# Machine-learning estimates for known or invented materials

Sr3Br2Cl3F7 (P4_2/mnm), (101) facet by ML-r2SCAN+rVV10 -> IP 6.66 eV
TlMg2AlTe4 (C2/m), (001) facet by ML-r2SCAN+rVV10 -> IP 5.01 eV
CsErZnTe3 (Cmcm), (011) facet by ML-r²SCAN (remark: 4f levels left out) -> IP 4.91 eV
CsTlGeSeS2 (C2/m), (201) facet by ML-r2SCAN+rVV10 -> IP 4.75 eV
Cs7Ba21Be3Sb29P4 (Pnma), (101) facet by ML-r2SCAN+rVV10 -> IP 2.98 eV
NaAg2NbSe4 (Ama2), (100) facet by ML-r2SCAN+rVV10 -> IP 4.81 eV
Ba5B10S12O8 (P2_1/c), (11-3) facet by ML-r2SCAN+rVV10 -> IP 5.21 eV
K3AuTe (Cmcm), (010) facet by ML-r²SCAN -> IP 3.51 eV
SbRhO4 (P2_1/m), (001) facet by ML-r2SCAN+D4 -> IP 6.21 eV
HgB4As4S (I-4), (110) surface by ML-r2SCAN+rVV10 -> IP 5.33 eV
TlCu8Ag7Ge8Se32 (Pcca), (101) facet by ML-r2SCAN+rVV10 -> IP 5.16 eV
PrSeF (P4/nmm), (103) facet by ML-r2SCAN+rVV10 (remark: 4f levels left out) -> IP 5.11 eV